compound	space group	method	result
ReMnBr₆	P3̄1c, #163	ML-r2SCAN+U+rVV10 shifted to the HSE06 gap	threshold energy for direct absorption of 10 per micrometer 2.27 eV
orthorhombic Na₂S₅(110)/hexagonal AlN(101̄0)	-	ML-r2SCAN+rVV10	dipole potential step across the interface -0.90 eV